| compound | functional | remark | static dielectric constant |
|---|---|---|---|
| a-(B₂O₃)₀.₆₁₃(BaO)₀.₃₈₇ | ML-r2SCAN | a learned potential made the glass | 7.4 |
| amorphous Si51B21Al14Ni14 oxide | ML-r2SCAN | a learned potential made the glass | 4.6 |